These calculated values have been blurred a little, so none is exact

With approximate DFT-r2SCAN, we obtain for vanadium interstitial migration in In$_2$O$_3$ (indium oxide) in Ia$\bar{3}$, #206 (bixbyite, +5 charge state) an E$_{mig}$ for 3D diffusion of 1.66 eV.
With approximate DFT-r2SCAN, we obtain for S interstitial migration in Si$_2$N$_2$O (disilicon dinitride oxide) in Cmc2$_1$, #36 (orthorhombic, -2 charge state) a [0 0 1] migration barrier of 1.22 eV.
Calculations on the Li-B pair (Li$_\text{Ga}$–B$_\text{Ga}$) in wurtzite gallium nitride with approximate DFT-HSE06 yield a binding energy for (B$_\text{Ga}$–Li$_\text{Ga}$)$^{-2}$ from B$_\text{Ga}^{0}$ + Li$_\text{Ga}^{-2}$ (isolated defects minus complex) of -0.31 eV.
Calculations on migration of the N$_\text{P}$–V$_\text{P}$ pair in GaP (gallium phosphide) in F$\bar{4}$3m, #216 (zinc-blende, +1 charge state) with approximate DFT-HSE06 (remark: At the lowest form or the saddle a carrier is only weakly bound, and spreads over much of the supercell) yield an E$_{mig}$ for 3D diffusion of 3.08 eV.
Calculations on the N-P pair (N$_\text{i}$–P$_\text{Si}$) in 4H-silicon carbide with approximate DFT-HSE06 (remark: N_i can rearrange into a lower defect) yield a binding energy for (P$_\text{Si}$–N$_\text{i}$)$^{+1}$ from P$_\text{Si}^{+1}$ + N$_\text{i}^{0}$ (isolated defects minus complex) of 0.34 eV.
With approximate DFT-r2SCAN, we obtain for migration of the As$_\text{N}$–V$_\text{N}$ pair in Si$_3$N$_4$ (silicon nitride) in P6$_3$/m, #176 (β-phase, +1 charge state) a [0 0 1] migration barrier of 5.38 eV.
Calculations on migration of the Ta$_\text{Co}$–V$_\text{Co}$ pair in CoSi$_2$ (cobalt disilicide) in Fm$\bar{3}$m, #225 (fluorite-type) with approximate DFT-r2SCAN yield an E$_{mig}$ for 3D diffusion of 2.87 eV.
Calculations on the Zn-Zn pair (Zn$_\text{Cu}$–Zn$_\text{Cu}$) in cuprite cuprous oxide with approximate DFT-HSE06 (remark: the host may rearrange around Zn_Cu–Zn_Cu(-1)) yield a transition level ε(−1/0) measured from the VBM of 1.84 eV.
Calculations on the H-vacancy pair (H$_\text{i}$–V$_\text{O}$) in monoclinic zirconia in P2$_1$/c, #14 with approximate DFT-HSE06 (remark: the atom fills the vacancy) yield a binding energy for (V$_\text{O}$–H$_\text{i}$)$^{+1}$ from V$_\text{O}^{0}$ + H$_\text{i}^{+1}$ (isolated defects minus complex) of 2.08 eV.
Calculations on the S-N pair (S$_\text{O}$–N$_\text{O}$) in monoclinic hafnium oxide with approximate DFT-HSE06 (remark: a level of N_O–S_O may be missing) yield a transition level ε(−1/+1) measured from the VBM of 2.75 eV.
Calculations on the H-C pair (H$_\text{i}$–C$_\text{B}$) in h-boron nitride in P6$_3$/mmc, #194 with approximate DFT-HSE06 yield a binding energy for neutral defects (isolated defects minus complex) of 3.82 eV.
With approximate DFT-HSE06, we obtain for Al on Zn's site next to interstitial F in InGaZnO4 in P2/m (an ordered alloy) (remark: the host may rearrange around Al_Zn–F_i(+1)) a transition level ε(0/+1) measured from the VBM of 0.33 eV.
Calculations on Cl migration by the interstitial mechanism in Sc2O3 in Ia-3 (bixbyite, charge -1) with approximate DFT-r2SCAN (remark: In r2SCAN a form with the displaced host atom further from the guest, or the host further rearranged, lies up to 0.6 eV below the lowest compact form) yield an E$_{mig}$ for 3D diffusion of 2.05 eV.
With approximate DFT-HSE06, we obtain for the Na-B pair (Na$_\text{i}$–B$_\text{Si}$) in α-quartz silica a binding energy for (B$_\text{Si}$–Na$_\text{i}$)$^{+1}$ from B$_\text{Si}^{0}$ + Na$_\text{i}^{+1}$ (isolated defects minus complex) of 0.43 eV.
With approximate DFT-HSE06, we obtain for Zr on Ga's site next to interstitial O in β-Ga2O3 in C2/m a transition level ε(+1/+2) measured from the VBM of 0.89 eV.
Calculations on the O-B pair (O$_\text{As}$–B$_\text{Ga}$) in zinc-blende gallium arsenide in F$\bar{4}$3m, #216 with approximate DFT-HSE06 (remark: the host may rearrange around O_As(-1)) yield a binding energy for (B$_\text{Ga}$–O$_\text{As}$)$^{-1}$ from B$_\text{Ga}^{0}$ + O$_\text{As}^{-1}$ (isolated defects minus complex) of 1.26 eV.
With approximate DFT-HSE06, we obtain for B on Ge's site next to B on Si's site in zinc-blende SiGe in F-43m (an ordered alloy) (remark: B_Si(-1) can rearrange into a lower defect) a binding energy for Fermi energy at the conduction band edge (isolated defects minus complex) of -0.68 eV.
Calculations on P on S's site next to P on S's site in 2H-MoS2 in P63/mmc with approximate DFT-HSE06 (remark: P_S–P_S(-1) has its parts in two layers; P_S–P_S(-2) has its parts in two layers) yield a transition level ε(−2/−1) measured down from the CBM of 0.62 eV.
Calculations on the vacancy-Si pair (V$_\text{N}$–Si$_\text{Al}$) in wurtzite aluminum nitride with approximate DFT-HSE06 yield a transition level ε(−1/0) measured from the VBM of 4.69 eV.
With approximate DFT-r2SCAN, we obtain for Pt interstitial migration in ZnSe (zinc selenide) in F$\bar{4}$3m, #216 (zinc-blende, neutral) an E$_{mig}$ for 3D diffusion of 0.93 eV.
Calculations on the O-C pair (O$_\text{P}$–C$_\text{P}$) in ZB indium phosphide with approximate DFT-HSE06 yield a binding energy for neutral defects (isolated defects minus complex) of 1.93 eV.
With approximate DFT-HSE06, we obtain for the Hf-Ge pair (Hf$_\text{Y}$–Ge$_\text{Y}$) in cubic yttrium oxide in Ia$\bar{3}$, #206 a transition level ε(−1/0) measured from the VBM of 5.04 eV.
Calculations on the vacancy-Ga pair (V$_\text{Al}$–Ga$_\text{Al}$) in corundum (alumina) with approximate DFT-HSE06 (remark: Ga_Al–v_Al can rearrange into a lower defect; v_Al can rearrange into a lower defect) yield a binding energy for (Ga$_\text{Al}$–V$_\text{Al}$)$^{-3}$ from Ga$_\text{Al}^{0}$ + V$_\text{Al}^{-3}$ (isolated defects minus complex) of -0.25 eV.
With approximate DFT-HSE06, we obtain for Nb on Ti's site next to a vacancy of Sr in tetragonal SrTiO3 in I4/mcm (remark: sensitive to the host's soft mode; the perfect host can distort, which the reference lacks) a binding energy for (Nb$_\text{Ti}$–V$_\text{Sr}$)$^{-1}$ from Nb$_\text{Ti}^{+1}$ + V$_\text{Sr}^{-2}$ (isolated defects minus complex) of -0.19 eV.